# Output of a DFT surrogate for real and hypothetical materials

RhTe6Cl3 [No. 167]
functional: ML-r2SCAN + SOC
SOC-induced conduction-band spin splitting: 0 meV

Cd4Zn2LiI13 [No. 64]
functional: ML-r2SCAN + SOC
SOC-induced conduction-band spin splitting: 0 meV

MgSi2B2O8 [P-1]
functional: ML-r2SCAN + SOC
SOC-induced conduction-band spin splitting: 0 meV

CaGe2O5 [C2]
functional: ML-r2SCAN + SOC
SOC-induced conduction-band spin splitting: 0 meV

Cr2P3H5C7O8 [C2/m]
functional: ML-r2SCAN + SOC
SOC-induced conduction-band spin splitting: 0 meV

In4Te10PtO2 [No. 43]
functional: ML-r2SCAN + SOC
SOC-induced conduction-band spin splitting: 13 meV

InCsK2Cl6 [No. 8]
functional: ML-r2SCAN + SOC
SOC-induced conduction-band spin splitting: 0 meV

PdK2Br3F [No. 38]
functional: ML-r2SCAN + SOC
SOC-induced conduction-band spin splitting: 0 meV

Al2Cs3As3 [No. 11]
functional: ML-r2SCAN + SOC
SOC-induced conduction-band spin splitting: 0 meV

Cu2MnNaKSiS6 [No. 2]
functional: ML-r2SCAN + SOC
SOC-induced conduction-band spin splitting: 0 meV

Ga2InBiS6 [No. 15]
functional: ML-r2SCAN + SOC
SOC-induced conduction-band spin splitting: 0 meV

C10H8N8Ga [No. 15]
functional: ML-r2SCAN + SOC
SOC-induced conduction-band spin splitting: 0 meV